Surrogate-model predictions

crystal & symmetry & system & functional & remark & result \\
\hline
monoclinic HfO2 & - & nearest-neighbour configuration of Mg at a site normally held by Hf and substitutional Na on the Hf site & ML-predicted HSE06 & shallow levels aren't counted & -3/-5 charge-state transition energy above the VBM 2.46 eV \\
monoclinic ZrO2 & P21/c & Cu interstitial paired with the Hf-on-Zr substitution at nearest-neighbour distance & ML-predicted HSE06 & shallow levels aren't counted & +1/-1 charge-state transition energy above the VBM 4.58 eV \\
α-quartz SiO2 & P3221 & C on O's site next to K on Si's site & ML-HSE06 & shallow levels aren't counted & transition level above valence band (-2/-3) 6.09 eV \\